Machine-learning estimates, not calculations

1. paraelectric BaAl2O4(0001) grown on tetragonal Cs2HgO2(001): surrogate r2SCAN+rVV10 work of interfacial separation 1.12 J/m^2
2. β-Mn-type Mo3Al2C(100) grown on cubic MgTe2(100): surrogate r2SCAN+rVV10 (remark: this method failed a lab check: work of separation) work of interfacial separation 1.88 J/m^2
3. cubic Ir(110) grown on cubic La(100): surrogate r2SCAN+rVV10 work of interfacial separation 4.54 J/m^2
4. cubic ScPt3(110) grown on pyrochlore La2Zr2O7(110): surrogate r2SCAN+rVV10 (remark: this method failed a lab check: work of separation) work of interfacial separation 1.43 J/m^2